Within an ML model of a dielectric-dependent hybrid with spin–orbit coupling, the β-Al₀.₇₅In₀.₅Ga₀.₇₅O₃–β-Ga₂O₃ heterointerface (substrate: β-Al₀.₇₅In₀.₅Ga₀.₇₅O₃(001)) (remark: this method failed a lab check) is found to have a conduction band offset E_c(β-Ga₂O₃) − E_c(β-Al₀.₇₅In₀.₅Ga₀.₇₅O₃) of -0.1 eV.
The (010) surface of TmAgMo2O8 in P2/c was studied in ML-r²SCAN+U+rVV10 (remark: 4f levels left out), where its E_vac − E_VBM equals 6.9 eV.
the C15 PrMg₂ (100)/tetragonal BaTiO₃ (100) interface was studied in ML-r²SCAN+rVV10 (remark: this method failed a lab check), where its ideal work of separation (W_sep) equals 2.4 J m-2.
Within ML-r²SCAN, Pt₂RhTa₃ in P4/mmm is found to have a bulk elastic modulus of 265 GPa.
Within ML-RPBE, the Au₄MgBa₂Li₃(100) surface in P-4m2 is found to have a ΔE_CO* (RPBE) of -0.5 eV.
Within ML-r²SCAN, TaZn₆Te₃Ir₃ in P6₃/m is found to have an ω_p of 2.0 eV.
Within ML-HSE06 with spin–orbit coupling, the GaN–Al₀.₈₇₅In₀.₁₂₅N heterointerface (substrate: Al₀.₅₆₂₅Ga₀.₄₃₇₅N(0001)) (remark: this method failed a lab check) is found to have a valence band offset E_v(GaN) − E_v(In₀.₁₂₅Al₀.₈₇₅N) of 0.5 eV.
NaTaO2(OH)2 in P21/c was studied in ML-HSE, where its estimated energy gap equals 5.4 eV.
Within ML-r²SCAN, SrPdSi₂Ga₄ in R-3m is found to have an E_f of -0.4 eV atom⁻¹.
Mn2AgRh3 in Pmc21 was studied in ML-r²SCAN, where its E_f equals -0.2 eV atom⁻¹.
In0.5625Ga0.4375As0.125P0.875/In0.0625Al0.9375As0.75P0.25 on Si(110) was studied in ML-HSE06 with spin–orbit coupling (remark: this method failed a lab check), where its valence band offset E_v(In₀.₅₆₂₅Ga₀.₄₃₇₅As₀.₁₂₅P₀.₈₇₅) − E_v(In₀.₀₆₂₅Al₀.₉₃₇₅As₀.₇₅P₀.₂₅) equals 0.3 eV.
Au₃MgLa₂Ge₄ in P-4m2 was studied in ML-r²SCAN, where its E_f equals -0.7 eV atom⁻¹.
Ga₃Zn₆Pa₄As₃Se₁₆ in P1 was studied in ML-r²SCAN, where its ε_∞ (r2SCAN) equals 8.
MoNaSbO₅ in R3 was studied in ML-r²SCAN, where its hole mass equals 5 mₑ.
Within ML-r²SCAN, a neutral In vacancy in Ag4AuIn in Cmmm (In-rich) is found to have a defect formation energy of 1.1 eV.
Ba₂CsTe₄S₃O₆ in Immm was studied in ML-r²SCAN+rVV10, where its bulk elastic modulus equals 32 GPa.